ML-r2SCAN gives a-Ti₁₀Ge₃₇Se₅₃ (at.%) (remark: a learned potential made the glass) a static k value of 17. ML-r2SCAN+rVV10 predicts that a Ba₂RhCu₂(0001) slab [R-3m, no. 166] has a vacuum work function of 2.7 eV. ML-r2SCAN gives Zr3Mo4 [Pmma] a bulk modulus K of 165 GPa. ML-HSE06 predicts that Se substituting for As in Ba₂SrAs₄ [Fdd2, no. 43] (remark: further charges may be stable) has a (+1/0) level relative to the valence band maximum of 0.5 eV.